{"formula": "cubic LuPd (111)/orthorhombic Sc2Se3 (001) interface", "xc": "ML-r2SCAN+rVV10 with HSE06 band edges", "remark": "this method failed a lab check", "electron barrier [eV]": 0.17}
{"formula": "C2/m In2Si2O7(110) on P63/mmc YCuO2(10-10)", "xc": "ML-r2SCAN+rVV10 with HSE06 band edges", "valence offset (film less substrate) [eV]": -2.55}
{"formula": "RhAs on a N-terminated diamond (111) substrate", "xc": "ML-r²SCAN", "interface energy [J/m²]": 4.59}
{"formula": "amorphous Zn96W4 oxynitride with 50% N", "xc": "ML-r2SCAN with HSE06's shift", "remark": "a learned potential made the glass; this method failed a lab check", "predicted Tauc gap [eV]": 1.95}
{"formula": "Pb2TaO2(MoO3)2N", "sg": "P21", "xc": "ML-HSE06", "electronic permittivity": 6.15}
{"formula": "cubic TbHg (110) grown on tetragonal Pr2O2Te (103)", "xc": "ML-r2SCAN+rVV10", "remark": "this method failed a lab check", "work of separation [J/m²]": 1.29}
{"formula": "Pd", "sg": "Fm-3m", "case": "dilute Au solute", "xc": "ML-r²SCAN", "heat of solution from its element [eV]": -0.13}
{"formula": "Zr2MnGa3As3Se15", "sg": "P1, #1", "xc": "ML-r²SCAN", "predicted band gap [eV]": 1.01}
{"formula": "Y2TiO5", "sg": "Pnma", "case": "Ti on Y's site", "xc": "ML-DD-RSH-CAM", "remark": "further charges may be stable", "transition level above valence band (0/-1) [eV]": 6.05}
{"formula": "a-As0.3Te0.59Se0.11", "xc": "ML-r2SCAN+D3", "remark": "a learned potential made the glass", "formation energy [eV/atom]": 0.10}
{"formula": "Nd2Cr2C3", "sg": "C2/m, #12", "xc": "ML-r2SCAN, quasi-harmonic to first order", "mean linear thermal expansion at 300 K by r2SCAN [10⁻⁶/K]": 7.1}
{"formula": "CdAlPS", "sg": "Pmc2_1, #26", "xc": "ML-HSE06", "predicted band gap [eV]": 2.71}
{"formula": "MgSiN2", "sg": "Pna21", "case": "Al on Mg's site", "xc": "ML-r2SCAN with HSE06 band edges", "remark": "further charges may be stable", "transition level above valence band (+1/0) [eV]": 5.07}
{"formula": "Y2InO2(101)", "sg": "I4/mmm, #139", "xc": "ML-r²SCAN", "surface energy [J/m²]": 0.90}
{"formula": "monolayer TiS3 on Sn(101)", "xc": "ML-r2SCAN+rVV10", "unrelaxed work of separation [J/m²]": 0.43}
{"formula": "ZrCa2P2", "sg": "P-3m1", "xc": "ML-r²SCAN", "phonon-limited resistivity at 300 K [μΩ cm]": 33.5}
{"formula": "R-3m BaGeF6(01-12) on F-43m TiPtSn(110)", "xc": "ML-r2SCAN+rVV10 with HSE06 band edges", "valence offset (film less substrate) [eV]": -6.29}
{"formula": "La9YSn2(111)", "sg": "P4/mmm, #123", "xc": "ML-r²SCAN", "surface energy [J/m²]": 0.82}
{"formula": "Sr2GaAuN", "sg": "C2/m, #12", "xc": "ML-HSE06", "predicted band gap [eV]": 0.00}
{"formula": "Y3Ti18Sb3C16", "sg": "P1, #1", "xc": "ML-r2SCAN, quasi-harmonic to first order", "mean linear thermal expansion at 300 K by r2SCAN [10⁻⁶/K]": 6.4}
{"formula": "RbLa9Sc3In6", "sg": "Fm-3m", "xc": "ML-r²SCAN", "predicted band gap [eV]": 0.00}
{"formula": "ThNI", "sg": "P4/nmm, #129", "case": "zirconium-for-thorium substitution (Zr_{Th})", "xc": "ML-r2SCAN+rVV10 with HSE06 band edges", "remark": "further charges may be stable", "transition level above valence band (+1/0) [eV]": 0.33}
{"formula": "SnNb3(PO4)6", "sg": "R3, #146", "xc": "ML-r²SCAN", "formation energy [eV per atom]": -2.53}
{"formula": "Rb2Ba2O3", "sg": "R-3m", "xc": "ML-HSE06", "predicted band gap [eV]": 2.75}
{"formula": "a-Ge0.2Te0.34Se0.19S0.27", "xc": "ML-r²SCAN", "remark": "a learned potential made the glass", "static dielectric constant": 12.7}
{"formula": "RhTl3", "sg": "Pnma", "xc": "ML-r²SCAN", "plasma frequency [eV]": 3.33}
{"formula": "amorphous aluminum silicon hafnium oxynitride (Si/(Al+Si+Hf) = 0.34, Hf/(Al+Si+Hf) = 0.29, N/(N+O) = 0.26)", "xc": "ML-r2SCAN+rVV10", "remark": "a learned potential made the glass", "Young's modulus [GPa]": 145}
{"formula": "CuTaIn4", "sg": "P2_1/c, #14", "xc": "ML-r²SCAN", "bulk modulus [GPa]": 86}
{"formula": "a-Mg0.54Al0.34Si0.06Ta0.06O1.32", "xc": "ML-HSE06", "remark": "a learned potential made the glass", "predicted gap with tail states [eV]": 4.93}
{"formula": "SrIr2In2(105)", "sg": "I4/mmm, #139", "xc": "ML-r2SCAN+rVV10", "work function [eV]": 3.63}
{"formula": "AuGa on a SiGe (001) substrate", "xc": "ML-r2SCAN with HSE06 band edges", "remark": "this method failed a lab check", "electron barrier [eV]": 0.82}
{"formula": "In0.5Al0.3125Ga0.1875P/MgTe interface on a (110) ZnSe substrate", "xc": "ML-HSE06 + SOC", "remark": "this method failed a lab check", "hole barrier from the first layer into the second [eV]": -0.30}